README: all listed values are machine-learned estimates of what the stated method would give and should not be cited as calculations or measurements. Some random noise has been added.

With exchange and correlation described by ML-estimated HSE06, the total binding energy (energy released on assembling the neutral cluster from isolated neutral defects) for a cluster of three S and one C substituted next to a vacancy in germanium is 7.1 eV.
Evaluating the binding energy for a defect pair in Si (Fd-3m) with interstitial Mn next to P occupying one Si site (remark: all defects neutral) with ML-estimated HSE06 gives 0.3 eV.
ML-estimated HSE06 predicts the binding energy (drop in energy from two distant neutral defects to one neutral pair) for the B_i defect adjacent to the F interstitial in SiGe, ordered as zinc blende (the real alloy is random) to be 1.9 eV.
Modelling the vacancy-centred CSb2V cluster in Si with ML-estimated HSE06, one finds that the full dissociation energy (cost of separating the cluster into a vacancy and individual dopants, all neutral) is 3.7 eV.
Within ML-estimated HSE06, the binding energy (cost of moving the two defects far apart, all species neutral) for a single Y atom replacing Ge directly beside a single Li atom replacing Ge in germanium comes to 2.5 eV.
